Machine-learning estimates, not calculations

{"formula": "hexagonal La2O3", "case": "nearest-neighbor pair of a Cu atom occupying a La site and Cd replacing a La atom", "xc": "ML-estimated HSE06", "stabilization energy of the pair in Cd_La(-1) + Cu_La(0) → Cd_La–Cu_La(-1) [eV]": 0.49}
{"formula": "zinc-blende AlAs", "sg": "F-43m", "case": "1NN complex of the K-on-Al substitution with Zr on the Al sublattice", "xc": "ML-predicted HSE06", "binding energy of the -1 complex [eV]": 0.77}